{"formula": "crystalline Ta3Ni electrode on a-HfO2", "xc": "ML-r²SCAN", "remark": "a learned potential made the glass", "work of separation with slabs frozen at the interface geometry [J/m^2]": 3.48}